Estimates for ideal, clean interfaces

| Formula | Method | Remark | W_sep [J m-2] |
|---|---|---|---|
| Fe2P-type Pd2Si(11-21)/tetragonal Ta5Ge3(110) | estimated r²SCAN+rVV10 | - | 3.79 |
| hexagonal LaZn5(10-10)/L12 ScRh3(100) | estimated r²SCAN+rVV10 | - | 4.2 |
| cubic KMgF3(100)/orthorhombic perovskite KNbO3(100) | estimated r²SCAN+rVV10 | - | 0.84 |
| tetragonal ZrH2(101)/orthorhombic ThSe2(101) | estimated r²SCAN+rVV10 | this method failed a lab check: work of separation | 0.8 |